Estimates for ideal, clean interfaces

Within ML-estimated r2SCAN+rVV10, Na (111) (Im-3m) covered by CaTi2O4 (001) (Cmcm) is found to have a work of separation (WoS) of 0.65 J/m².
Within ML-estimated r2SCAN+rVV10, Ba2OTe (001) (P4/nmm) covered by MoS2 (0001) (R3m) is found to have a work of separation (WoS) of 0.36 J/m².
Within ML-estimated r2SCAN+rVV10, SrF2 (111) (Fm-3m) covered by BaH2 (001) (Pnma) is found to have a work of separation (WoS) of 0.56 J/m².
Within ML-estimated r2SCAN+rVV10, Sr (10-10) (P6_3/mmc) covered by TaRu (110) (P4/mmm) is found to have a work of separation (WoS) of 2.15 J/m².
Ca3WO6 (010) (P2_1/c) covered by ThTe (110) (Pm-3m) was studied in ML-estimated r2SCAN+rVV10 (remark: this method failed a lab check: work of separation), where its work of separation (WoS) equals 1.9 J/m².
CaSe (100) (Fm-3m) covered by MnIr (110) (P4/mmm) was studied in ML-estimated r2SCAN+rVV10 (remark: this method failed a lab check: work of separation), where its work of separation (WoS) equals 1.35 J/m².
BaTiO3 (11-20) (R3m) covered by SrY2O4 (001) (Pnma) was studied in ML-estimated r2SCAN+rVV10, where its work of separation (WoS) equals 1.55 J/m².
Within ML-estimated r2SCAN+rVV10, Pbam Ru5Si3(010) on Fm-3m NbC(100) is found to have a work of separation (WoS) of 2.95 J/m².
Within ML-estimated r2SCAN+rVV10, R3c BaB2O4(11-20) on R-3m Ca2PI(0001) is found to have a work of separation (WoS) of 0.4 J/m².
I-42d CuGaS2(110) on R-3m SrCeN2(10-14) was studied in ML-estimated r2SCAN+rVV10, where its work of separation (WoS) equals 1.13 J/m².
AlNbO4 (20-1) (C2/m) covered by ZnS (110) (F-43m) was studied in ML-estimated r2SCAN+rVV10, where its work of separation (WoS) equals 0.39 J/m².
Within ML-estimated r2SCAN+rVV10, the Cu3Au (111)/B-terminated Mo2B (001) interface (remark: this method has passed no lab check, and failed one on pairs that react) is found to have an interfacial cleavage energy of 3.23 J/m².
Within ML-estimated r2SCAN+rVV10, AgAlS2 (101) (I-42d) covered by PtP2 (100) (Pa-3) is found to have a work of separation (WoS) of 1.11 J/m².
Within ML-estimated r2SCAN+rVV10, NaCl (100) (Fm-3m) covered by Sr3V2O8 (0001) (R-3m) is found to have a work of separation (WoS) of 0.44 J/m².
Within ML-estimated r2SCAN+rVV10, P42/mnm V8N(110) on P63/mmc Tm(0001) is found to have a work of separation (WoS) of 3.4 J/m².
Within ML-estimated r2SCAN+rVV10, I4/mmm ZrH2(112) on Pca21 ZrO2(100) (remark: this method failed a lab check: work of separation) is found to have a work of separation (WoS) of 1.56 J/m².
Within ML-estimated r2SCAN+rVV10, CoGa (111) (Pm-3m) covered by Mo2GaC (0001) (P6_3/mmc) is found to have a work of separation (WoS) of 4.92 J/m².
ZnGeAs2 (100) (I-42d) covered by SrBi2Ta2O9 (100) (Cmc2_1) was studied in ML-estimated r2SCAN+rVV10, where its work of separation (WoS) equals 0.8 J/m².
ZrS2 (0001) (P-3m1) covered by TaO2 (110) (P4_2/mnm) was studied in ML-estimated r2SCAN+rVV10 (remark: this method failed a lab check: work of separation), where its work of separation (WoS) equals 0.49 J/m².
PbBi2S4 (001) (Pnma) covered by Gd3BiO3 (100) (C2/m) was studied in ML-estimated r2SCAN+rVV10, where its work of separation (WoS) equals 1.19 J/m².
Ti (10-10) (P6_3/mmc) covered by Zr (10-10) (P6_3/mmc) was studied in ML-estimated r2SCAN+rVV10, where its work of separation (WoS) equals 3.82 J/m².
MnIr (110) (P4/mmm) covered by RuAl (110) (Pm-3m) was studied in ML-estimated r2SCAN+rVV10, where its work of separation (WoS) equals 4.65 J/m².
Ba3SiO5 (112) (I4/mcm) covered by Ca2Si (011) (Pnma) was studied in ML-estimated r2SCAN+rVV10, where its work of separation (WoS) equals 1.58 J/m².
P63/mmc Ti(0001) on I-42m Zr3GeO8(101) was studied in ML-estimated r2SCAN+rVV10 (remark: this method failed a lab check: work of separation), where its work of separation (WoS) equals 3.63 J/m².